BaxPb1−xSnO3 (x = 0.5)–lead zirconate heterointerface, coherently strained to (001)-oriented La0.5Y0.5ScO3; an ML model of a dielectric-dependent hybrid+SOC (remark: this method failed a lab check); ΔE_v (first layer relative to the second layer) -0.81 eV
Ba0.5Ca0.5Hf0.25Sn0.75O3/LaScO3 on SrTiO3(001); an ML model of a dielectric-dependent hybrid+SOC (remark: this method failed a lab check); ΔE_v (first layer relative to the second layer) -0.84 eV
β-Al1.25In0.25Ga0.5O3/β-Al1.25Ga0.75O3 on β-Al0.75Ga1.25O3(001); an ML model of a dielectric-dependent hybrid+SOC (remark: this method failed a lab check); ΔE_v (first layer relative to the second layer) 0.04 eV
β-(AlxGa1−x)2O3 (x = 0.375)–β-AlxIn1−xGaO3 (x = 0.5) heterointerface, coherently strained to (001)-oriented β-Al0.75Ga1.25O3; an ML model of a dielectric-dependent hybrid+SOC (remark: this method failed a lab check); ΔE_v (first layer relative to the second layer) -0.37 eV
β-AlxIn1−xGaO3 (x = 0.75)–β-Al1.25In0.5Ga0.25O3 heterointerface, coherently strained to (010)-oriented β-Ga2O3; an ML model of a dielectric-dependent hybrid+SOC (remark: this method failed a lab check); ΔE_v (first layer relative to the second layer) 0.16 eV
BaxSr1−xZrO3 (x = 0.5)–yttrium indium oxide heterointerface, coherently strained to (001)-oriented Ba0.5Sr0.5ZrO3; an ML model of a dielectric-dependent hybrid+SOC (remark: this method failed a lab check); ΔE_v (first layer relative to the second layer) -0.51 eV
LaAl0.75Ga0.25O3/SrSn0.75Ti0.25O3 on SrTiO3(001); an ML model of a dielectric-dependent hybrid+SOC (remark: this method failed a lab check); ΔE_v (first layer relative to the second layer) 0.46 eV
lanthanum aluminate–LaxBi1−xInO3 (x = 0.5) heterointerface, coherently strained to (001)-oriented SrTiO3; an ML model of a dielectric-dependent hybrid+SOC (remark: this method failed a lab check); ΔE_v (first layer relative to the second layer) -0.80 eV
β-Al1.5In0.25Ga0.25O3–β-AlInxGa1−xO3 (x = 0.25) heterointerface, coherently strained to (010)-oriented β-Ga2O3; an ML model of a dielectric-dependent hybrid+SOC (remark: this method failed a lab check); ΔE_v (first layer relative to the second layer) -0.11 eV
SrSnO3/LaSc0.75Lu0.25O3 on SrHf0.25Sn0.75O3(001); an ML model of a dielectric-dependent hybrid+SOC (remark: this method failed a lab check); ΔE_v (first layer relative to the second layer) -0.94 eV
lanthanum indate–yttrium scandate heterointerface, coherently strained to (001)-oriented Ba0.5Pb0.5SnO3; an ML model of a dielectric-dependent hybrid+SOC (remark: this method failed a lab check); ΔE_v (first layer relative to the second layer) 0.03 eV
sodium tantalate–KxAg1−xSbO3 (x = 0.5) heterointerface, coherently strained to (001)-oriented KTaO3; an ML model of a dielectric-dependent hybrid+SOC (remark: this method failed a lab check); ΔE_v (first layer relative to the second layer) -0.61 eV